Machine-learning estimates, not calculations

Crystal, Space group, System, Theory, Remark, Result
4H-SiC, -, Cl_Si-Ni_i pair, ML-predicted HSE06, -, binding energy (positive if they attract) (Fermi level at mid-gap) 1.09 eV
monoclinic HfO2, P21/c, substitutional Y on the Hf site and the Mn interstitial on neighbouring sites, surrogate HSE06, shallow levels aren't counted, charge transition level (+1/0) below the conduction band minimum 2.69 eV
alpha-Al2O3, R-3c, P-on-O substitution paired with one Mn atom in an interstitial position at nearest-neighbour distance, estimated HSE06, -, neutral complex dissociation energy 3.26 eV